formula & space group & system & functional & surface energy [J/m2] \\
\hline
rhombohedral TlFe(BO3)(NO3) & R3 & (01-12) surface & ML-r2SCAN+U & 0.29 \\